Machine-learning estimates, not calculations

[ML-predicted HSE06] 3C-SiC, nearest-neighbour pair of Sb at a site normally held by C and Ti substituting for Si: fixed-charge binding energy (q = +1) = 0.41 eV
[surrogate HSE06] zinc-blende GaAs in F-43m, Ba substituting for Ga adjacent to the C_i defect: neutral complex dissociation energy = 0.86 eV